Surrogate-model predictions

wurtzite GaN in P63mc, nearest-neighbor pair of an extra, interstitial lithium atom and germanium substituting for gallium by surrogate HSE06 → binding energy (positive if they attract) (between neutral defects) -0.47 eV
wurtzite ZnO, complex of the Fe-on-Zn substitution and Ga at a site normally held by Zn at nearest-neighbour separation by ML-estimated HSE06 → binding energy in the neutral charge state 0.02 eV
monoclinic ZrO2, Li_i interstitial beside Mg substituting for Zr by ML-predicted HSE06 → binding energy (positive if they attract) (Mg_Zr(-2) + Li_i(+1) → Mg_Zr–Li_i(-1)) 1.08 eV
zinc-blende GaAs, substitutional Fe on the Ga sublattice next to a C interstitial by ML-HSE06 → reaction energy gain for Fe_Ga(0) + C_i(0) → Fe_Ga–C_i(0) 0.75 eV
α-quartz SiO2, H_i defect next to interstitial Li by ML-predicted HSE06 → energy released by the reaction H_i(-1) + Li_i(+1) → H_i–Li_i(0) 1.91 eV
2H-MoS2, substitutional Zn on the Mo site adjacent to a single Mo vacancy by estimated HSE06 → binding energy (attraction positive) for Zn_Mo(-1) + v_Mo(-1) → Zn_Mo–v_Mo(-2) 1.18 eV
tetragonal GeO2, C_O-I_O complex by surrogate HSE06 → neutral binding energy 2.47 eV
C in Fd-3m, Al_C-Cl_i pair by estimated HSE06 → pair binding energy at total charge -1 0.79 eV